compound, space group, method, static dielectric constant ε0
Ge2Nb2O7, C2/c, ML-r2SCAN+U and HSE06, 24.0
Sr4Al2O7, P21/c, ML-HSE06, 14.9
ZnTiO3, Cm, ML-r²SCAN, 24.3
GeBO3, C2, ML-r2SCAN0, 4.90
Rb4CeY3US10, Cc, ML-r²SCAN, 12.8
ZnAs2O4, P42/mbc, ML-HSEsol, 8.7
SmPaO4, I41/amd, ML-r2SCAN and HSE06, 22.2
LiHoF4, P4/nbm, ML-r2SCAN0, 7.2
Na2Cu3HfF12, R-3m, ML-r2SCAN and HSE06, 8.1
CaSO4, P21, ML-r²SCAN, 7.5
HgMgSi2P4, I-4, ML-r²SCAN, 12.6
LaMn2S5, Pbam, ML-r2SCAN+U and HSE06, 17.2